Estimates for ideal, clean interfaces

crystal  theory  remark  work of separation [J/m^2]
tetragonal MoSi2(101)/A15 Nb3Au(100) interface  ML-predicted r2SCAN+rVV10  -  4.26
Fd-3m LiZn(111) on R-3m PdCoO2(01-12)  ML-predicted r2SCAN+rVV10  -  1.87
tetragonal FePt(100)/rhombohedral Ni3Se2(10-11) interface  ML-predicted r2SCAN+rVV10  -  2.19
P-3m1 PdTe2(0001) on I4/mmm Ba2HfS4(001)  ML-predicted r2SCAN+rVV10  this method failed a lab check: work of separation  0.44
monoclinic Al2O3(100)/cubic SiGe(110) interface  ML-predicted r2SCAN+rVV10  -  0.33
rock-salt PaN(111)/1T'-MoTe2(001) interface  ML-predicted r2SCAN+rVV10  -  2.28
L12 VIr3(111)/antifluorite Mg2Si(111) interface  ML-predicted r2SCAN+rVV10  this method failed a lab check: work of separation  2.57
cubic LuMg(110)/orthorhombic AlInN2(100) [wurtzite (11-20)] interface  ML-predicted r2SCAN+rVV10  this method failed a lab check: work of separation  2.82